Machine-learning estimates, not calculations

According to surrogate DFT-HSE06, the Si vacancy next to Ga at the C position (V_Si–Ga_C) in 3C-silicon carbide (F-43m) has an E_bind (neutral defects, positive if bound) of 3.41 eV.
According to surrogate DFT-HSE06, Mg at the Ga position next to F at the As position (Mg_Ga–F_As) in cubic gallium arsenide has an E_bind ((F_As-Mg_Ga)^{1-} from F_As^{0} + Mg_Ga^{1-}, positive if bound) of 1.15 eV.
At the ML-DFT-HSE06 level, Co in an interstitial position next to Li at the Zn position (Co_i–Li_Zn) in wurtzite zinc oxide (P63mc) shows an E_bind ((Li_Zn-Co_i)^{2+} from Li_Zn^{1-} + Co_i^{3+}, positive if bound) of 2.36 eV.
According to ML-DFT-HSE06, a native O interstitial next to Cu in an interstitial position (O_i–Cu_i) in baddeleyite-type hafnium oxide has an E_bind ((Cu_i-O_i)^{1-} from Cu_i^{1+} + O_i^{2-}, positive if bound) of 0.92 eV.
At the ML-predicted DFT-HSE06 level, vanadium in an interstitial position next to C at the N position in β-silicon nitride (P63/m) shows an E_bind ((C_N-vanadium_i)^{0} from C_N^{1-} + vanadium_i^{1+}, positive if bound) of 1.5 eV.
According to surrogate DFT-HSE06, P at the N position next to Mn at the Ga position (P_N–Mn_Ga) in hexagonal gallium nitride has an E_bind (EF at the CBM, positive if bound) of 0.12 eV.
At the estimated DFT-HSE06 level, a Si substitutional next to an In substitutional (Si_Ge–In_Ge) in diamond-cubic germanium (Fd-3m) shows an E_bind ((In_Ge-Si_Ge)^{1-} from In_Ge^{1-} + Si_Ge^{0}, positive if bound) of 0 eV.
According to ML-DFT-HSE06, vanadium in an interstitial position next to Mg at the Al position in alpha-alumina (R-3c) has an E_bind (EF at the CBM, positive if bound) of -0.16 eV.
At the ML-DFT-HSE06 level, C on Mo's site next to Sb on Mo's site in 2H-MoS2 (P63/mmc) shows an E_bind ((C_Mo-Sb_Mo)^{1-} from C_Mo^{0} + Sb_Mo^{1-}, positive if bound) of 0.32 eV.
At the ML-estimated DFT-HSE06 level, a native O interstitial next to Lu at the Si position (O_i–Lu_Si) in α-quartz silica (P3221) shows an E_bind (neutral defects, positive if bound) of 1.71 eV.
At the ML-estimated DFT-HSE06 level, Cr in an interstitial position next to Sr at the Mg position (Cr_i–Sr_Mg) in periclase (magnesium oxide) shows an E_bind ((Sr_Mg-Cr_i)^{0} from Sr_Mg^{0} + Cr_i^{0}, positive if bound) of 0.27 eV.
At the ML-estimated DFT-HSE06 level, Cl in an interstitial position next to Zr at the Al position (Cl_i–Zr_Al) in wurtzite aluminum nitride shows an E_bind ((Zr_Al-Cl_i)^{0} from Zr_Al^{1+} + Cl_i^{1-}, positive if bound) of 1.39 eV.
According to estimated DFT-HSE06, Ca on Ga's site next to interstitial Mn in zinc-blende GaSb (F-43m) has an E_bind (EF at midgap, positive if bound) of 0.48 eV.
According to ML-predicted DFT-HSE06, Ag on Si's site next to Bi on Si's site in diamond cubic Si (Fd-3m) has an E_bind (EF at the CBM, positive if bound) of 1.19 eV.
According to surrogate DFT-HSE06, Ca on Y's site next to Ta on Y's site in cubic Y2O3 (Ia-3) has an E_bind ((Ca_Y-Ta_Y)^{1-} from Ca_Y^{1-} + Ta_Y^{0}, positive if bound) of 0.15 eV.
At the ML-estimated DFT-HSE06 level, Mn in an interstitial position next to B at the Ti position (Mn_i–B_Ti) in anatase (titanium dioxide) shows an E_bind ((B_Ti-Mn_i)^{1+} from B_Ti^{1-} + Mn_i^{2+}, positive if bound) of 1.42 eV.
According to estimated DFT-HSE06, Cu in an interstitial position next to W at the Ce position (Cu_i–W_Ce) in cubic ceria has an E_bind (neutral defects, positive if bound) of 1.11 eV.
At the ML-predicted DFT-HSE06 level, Ag on La's site next to C on La's site in hexagonal La2O3 (P-3m1) shows an E_bind ((Ag_La-C_La)^{2+} from Ag_La^{0} + C_La^{2+}, positive if bound) of 0.91 eV.
At the ML-estimated DFT-HSE06 level, P on C's site next to Te on C's site in C (Fd-3m) shows an E_bind ((P_C-Te_C)^{0} from P_C^{0} + Te_C^{0}, positive if bound) of 0.78 eV.
According to ML-estimated DFT-HSE06, Re at the Ga position next to Fe at the Ga position (Re_Ga–Fe_Ga) in beta-gallium oxide (C2/m) has an E_bind (EF at the CBM, positive if bound) of 0.19 eV.
According to ML-DFT-HSE06, Nb on Ga's site next to Nb on Zn's site in InGaZnO4 (P2/m) (an ordered alloy) has an E_bind (EF at the VBM, positive if bound) of -1.35 eV.
At the ML-predicted DFT-HSE06 level, Sc on Si's site next to a vacancy of O in HfSiO4 (I41/amd) shows an E_bind ((Sc_Si-V_O)^{2+} from Sc_Si^{0} + V_O^{2+}, positive if bound) of 1.48 eV.
According to surrogate DFT-HSE06, C in an interstitial position next to Ag at the Sr position (C_i–Ag_Sr) in tetragonal strontium titanate has an E_bind ((Ag_Sr-C_i)^{1-} from Ag_Sr^{1-} + C_i^{0}, positive if bound) of 0.86 eV.
At the estimated DFT-HSE06 level, the O vacancy next to W at the Zr position (V_O–W_Zr) in zircon-type ZrSiO4 shows an E_bind ((W_Zr-V_O)^{2+} from W_Zr^{2+} + V_O^{0}, positive if bound) of 1.26 eV.